Crystal; Symmetry; System; Functional; Remark; Result
Ge17N24Zr; Pm; -; ML-DFT-HSE06; -; estimated band-gap energy 3.4 eV
Fm-3m K2SnCl6(100) on R-3m CsICl2(01-12); -; -; ML-r2SCAN+rVV10 with HSE06 band edges; -; valence band step from the substrate to the film -0.5 eV
Br2H4Sb6; P21/c; -; ML-r2SCAN+rVV10; without LO-TO splitting; highest optical phonon frequency at Γ 1927 1/cm
Al2Mn5Si3; Cmmm; (241)-oriented surface; an ML model of the study of adsorption in HSE06 (starting from r2SCAN+rVV10's structures); -; HSE06 adsorption energy of CO -1.7 eV